Neither calculated nor measured, every value below is a machine-learned model's estimate of what the named method would find. Some random noise has been added.

If estimated hybrid DFT (HSE06) is used for one O atom in place of a host S atom and an adsorbed H atom in adjacent positions in the 1L WS2 lattice, the resulting neutral binding energy (referenced to the two isolated neutral defects, positive if pairing is favoured) is about 1.43 eV.
The value we adopt for the estimated hybrid DFT (HSE06) binding energy (positive if they attract) (between neutral defects) of Mg on Mo's site next to Sb on Mo's site in 2H-MoS2 (P63/mmc) is 1.1 eV.
At the estimated hybrid DFT (HSE06) level, the trap binding energy (last interstitial only, all species neutral, positive if trapped) for the complex formed when an extra Co atom between lattice sites joins a complex of one vacancy and three In on adjoining lattice sites in diamond-cubic Ge (Fd-3m) is about 1.29 eV.
What does estimated DFT (r2SCAN) give for the work of separation (relaxed, with the impurity staying on whichever surface gives the lower energy) of Au (001) deposited over C at 3.7 atoms per nm² on NiGe (011) (remark: not checked against measurements)? about 1.72 J/m2.
The predicted neutral-interstitial binding energy for a single Nb interstitial held at a vacant site bordered by one B in substitutional positions in Si, using estimated hybrid DFT (HSE06), is 4.0 eV.
Checked the estimated DFT (r2SCAN) segregation energy (energy change on moving the dopant from inside the semiconductor to its most stable interface site) for one B atom in an interstitial position at the junction of TiAl and Si (001) (remark: an idealized interface) and got -3.6 eV.
For the Hf_i defect at the interface that Si (001) forms with PtGe2 (remark: an idealized interface), estimated DFT (r2SCAN) gives the interface segregation energy (lowest-energy interface site minus semiconductor bulk site) as -2.8 eV.
Applied to the complex formed by N on the O site and an O interstitial in ZrSiO4 (I4_1/amd), estimated hybrid DFT (HSE06) gives the binding energy Eb for neutral pair from neutral constituents (positive if bound) as 1.7 eV.
Using estimated hybrid DFT (HSE06), we find that the binding energy (positive if they attract) (between neutral defects) for Cd on Ge's site next to W on Ge's site in zinc-blende SiGe (F-43m, an ordered alloy) is 0.4 eV.
Applied to the defect in diamond cubic Si (No. 227) made by adding one Zr atom in an interstitial position to the vacancy-centred Te4V cluster, estimated hybrid DFT (HSE06) gives the capture energy (drop in energy on adding one neutral interstitial to the neutral cluster) as 0.48 eV.
If estimated hybrid DFT (HSE06) is used for a nearest-neighbor Sc_i–Ti_In pair in CuAu-type InGaAs2 (atomically ordered alloy), the resulting association energy for neutral defects (positive means attraction) is 0.31 eV.
Q: What is the estimated hybrid DFT (HSE06) complex binding energy (neutral defects, energy cost of separating the pair) for a Sc–Pd defect pair (Sc<sub>Ge</sub>–Pd<sub>Si</sub>) in zincblende SiGe (F-43m, ordered alloy phase)? A: 1.9 eV.
The total complex binding energy (summed formation energies of the neutral constituents minus that of the neutral cluster) that estimated hybrid DFT (HSE06) assigns to the vacancy-centred PSi3V cluster in α-germanium is 1.3 eV.
Method: estimated DFT (r2SCAN); property: relaxed separation energy per unit area; structure: an overlayer of CuAu (101) on Ni2Si (210) with an amount of H equivalent to 0.28 ML at the buried interface (remark: not checked against measurements); value: 1.8 J/m2.
Note that the estimated hybrid DFT (HSE06) interstitial trapping energy (energy before capture minus energy after, neutral charge states throughout) for the dopant-decorated vacancy Bi2V in silicon-I after capturing interstitial Co is 2.1 eV.
Result for a single Ru interstitial at the interface of W (bcc) on Ge (110) (remark: an idealized interface), estimated DFT (r2SCAN) level, interface segregation energy: about -2.8 eV.
